Estimates for ideal, clean interfaces

Fm-3m Pd(100) on P63/mmc MoS2(0001); ML-predicted r2SCAN+rVV10 (remark: this method failed a lab check: work of separation); interfacial work of separation 1.72 J/m^2